A fitted model's guesses (not first-principles results).

A neutral Cl vacancy in C10H18Cl2CoN6 (P-1) (Cl-rich) was studied in ML-r2SCAN+rVV10, where its formation energy equals 3.2 eV.